To the reader: each result here is what a machine-learned model estimates the named functional would give, not a calculation or measurement. Some random noise has been added.

As for the TiAl(101)-on-rutile-type IrO2(100) interface carrying 1.4e14 atoms/cm² of N (remark: not checked against measurements), the relaxed film-substrate work of separation with estimated r2SCAN comes out at 5.35 J/m².
[estimated r2SCAN] The segregation energy (dopant energy at the best interface site minus that inside the semiconductor) for an interface between Nb3In and Si(111) containing the O interstitial (remark: an idealized interface) is about 0.2 eV.
For reference, the estimated r2SCAN relaxed separation energy per unit area for the interface between W(110) and polar orthorhombic hafnia-type HfO2(210) containing 6.1 atoms of Si per square nanometre (remark: not checked against measurements) is 0.9 J/m².
In this work, the interfacial work of separation (both surfaces relaxed, impurity retained by the one that binds it more strongly) for Co(0001) on N-ended MoN(11-20) (δ-MoN structure) with H at 0.14 monolayer coverage between them (remark: not checked against measurements) at the estimated r2SCAN level is 2.4 J/m2.
Estimated r2SCAN+rVV10 | the interface between Co(0001) and molybdenum disilicide-type MoSi2(001) containing 13.0 F atoms per square nanometre (remark: this method has passed no lab check, and failed one on pairs that react) | relaxed work of separation | 0.4 J/m2
For reference, the estimated r2SCAN relaxed work of separation (cost per unit area of detaching the film, with the impurity on the more favourable face) for the Nb(110)/HfO2(-111) (baddeleyite structure) interface after the addition of 3.4e14 B atoms per square centimetre (remark: not checked against measurements) is 1.3 J/m².
